Machine-learning estimates, not calculations

hexagonal SrAg₅(0001) grown on cubic ThN(111) | surrogate r²SCAN+rVV10 | W_sep 2.4 J/m2